Ca9F4 in I4/m
functional: ML-r²SCAN
formation energy: -1.8 eV per atom

CuZn (110) on carbon (110) (diamond type)
functional: ML-r2SCAN+rVV10
remark: this method failed a lab check
work of separation W_sep: 3.3 J m⁻²

a-Te–Pb–Ti–O (17.7 at.% Te, 10.7 at.% Pb, 8.5 at.% Ti and 63.1 at.% O)
functional: ML-r2SCAN with HSE06's shift
remark: a learned potential made the glass; this method failed a lab check
predicted optical gap E_opt from Tauc extrapolation: 3.6 eV

Zr2Ga contact to diamond (111)
functional: ML-r2SCAN with HSE06 band edges
remark: this method failed a lab check
n-type barrier height: 4.0 eV

Cu2TiAlTe4 in I-42m, Cu-on-Ti antisite, in the growth regime where the defect forms most readily
functional: ML-r2SCAN+rVV10 with HSE06 band edges
remark: further charges may be stable
formation energy (E_F = E_g/2): 0.5 eV

Sc5Si3 contact to silicon (111), with interfacial As
functional: ML-r2SCAN with HSE06 band edges
remark: this method failed a lab check
n-type barrier height: 0.2 eV

LaFeGa6 (103) surface in P4/mmm
functional: ML-r²SCAN
E_ad of H using r²SCAN: -0.3 eV

CuCoAlO4 in P2/m
functional: ML-r²SCAN
shear modulus μ: 77 GPa

Al3Fe21Se4O48 in R-3
functional: ML-r²SCAN
effective mass of holes: 5 mₑ

GaCo8 in P-1
functional: ML-r²SCAN
plasma frequency: 5.9 eV

BaAuN in C2/m
functional: ML-r²SCAN
mean linear CTE at 300 K: 18 10⁻⁶/K

zirconium digermanide contact to germanium (110)
functional: ML-r2SCAN with HSE06 band edges
remark: this method failed a lab check
n-type barrier height: 0.6 eV

gallium antimonide/In0.625Al0.375As0.625Sb0.375 heterojunction grown on Al0.875Ga0.125Sb(001)
functional: ML-HSE06 + SOC
remark: this method failed a lab check
valence-band edge of GaSb above that of In0.625Al0.375As0.625Sb0.375: 0.4 eV

AlGaN (18.75% Al)/MgZnO (6.25% Mg) heterojunction grown on GaN(0001)
functional: ML-HSE06 + SOC
remark: this method failed a lab check
conduction-band edge of Mg0.0625Zn0.9375O above that of Al0.1875Ga0.8125N: -0.5 eV

TiNi2Ga on CdS(000-1)
functional: ML-r²SCAN
areal energy density of the interface: -0.2 J m⁻²

bismuth (0001) on N-terminated δ-MoN-structured molybdenum mononitride (11−20)
functional: ML-r2SCAN+rVV10
remark: this method failed a lab check
work of separation W_sep: 0.4 J m⁻²

V in Ru at 900 K
functional: ML-r²SCAN
Gibbs energy of GB segregation: -0.2 eV

β-Al0.25In0.25Ga1.5O3/β-Al0.5In0.5GaO3 heterojunction grown on β-Al0.75Ga1.25O3(−201)
functional: an ML model of a dielectric-dependent hybrid + SOC
remark: this method failed a lab check
conduction-band edge of β-Al0.5In0.5GaO3 above that of β-Al0.25In0.25Ga1.5O3: 0.0 eV

Ti8Al16Pt7RhW in P4/mmm
functional: ML-r²SCAN
predicted band-gap energy: 0.0 eV

BaSb2B2O7 in R32, C substituting for Sb
functional: ML-r2SCAN with HSE06 band edges
remark: further charges may be stable
E(0/−) - E_VBM: 1.9 eV

Th4Sc3Ga2N8 in P6_3mc
functional: ML-r²SCAN
shear modulus μ: 95 GPa

SeMoO6 in Amm2, Mo and Se on each other's sites, charge: 0
functional: ML-r²SCAN
energy required to interchange two atoms on nearby lattice sites: 0.0 eV

ZnCO3 in P3_121
functional: ML-r²SCAN
m_e*: 0.7 mₑ

Na3PaSn2S6 in C2/m
functional: ML-vdW-DF-cx
formation energy: -1.2 eV per atom